Surrogate-model predictions

When the YRh2(110)/PrPt2(110) interface is calculated with estimated r²SCAN+rVV10, the work of separation is 4.22 J/m².
We ran estimated r²SCAN+rVV10 on Fe(110) on MgB2(10−11) (aluminium diboride structure) (remark: this method has passed no lab check, and failed one on pairs that react) and found that its work of separation is 4.01 J/m².
When I41/amd WB(001) on P3121 IrGe4(10-11) is calculated with estimated r²SCAN+rVV10, the work of separation is 2.34 J/m².
When P63/mmc Tc(0001) on I4/mcm Co2B(101) is calculated with estimated r²SCAN+rVV10, the work of separation is 5.15 J/m².
We ran estimated r²SCAN+rVV10 on the Ir(100)/YCuS2(101) interface (remark: this method failed a lab check: work of separation) and found that its work of separation is 2.36 J/m².
When the NbP(103)/CaTi2O4(001) interface is calculated with estimated r²SCAN+rVV10, the work of separation is 1.63 J/m².
When Ga(010) in contact with V2C(111) (ζ-Fe2N type) is calculated with estimated r²SCAN+rVV10 (remark: this method has passed no lab check, and failed one on pairs that react), the work of separation is 3.06 J/m².
When the Mo3B2(201)/Fe(100) interface is calculated with estimated r²SCAN+rVV10, the work of separation is 4.33 J/m².
We ran estimated r²SCAN+rVV10 on the RhTe(10-10)/GaP(110) interface (remark: this method failed a lab check: work of separation) and found that its work of separation is 1.5 J/m².
We ran estimated r²SCAN+rVV10 on the MoSi2(101)/InP(100) interface (remark: this method failed a lab check: work of separation) and found that its work of separation is 2.25 J/m².
When Os(0001) on MgGa2O4(001) (spinel structure) is calculated with estimated r²SCAN+rVV10 (remark: this method failed a lab check: a work of adhesion's change between two substrates), the work of separation is 1.17 J/m².
When the Zr2Se(100)/Ba2ZnSb2(011) interface is calculated with estimated r²SCAN+rVV10 (remark: this method failed a lab check: work of separation), the work of separation is 1.15 J/m².